Machine-learning estimates for real and hypothetical materials

[ML-DFT (r2SCAN)] BiV2Se4 (P3m1): plasma frequency = 2.1 eV
[ML-DFT (r2SCAN)] Zr₅Ru₄Au (P4/mmm): plasma frequency = 3.9 eV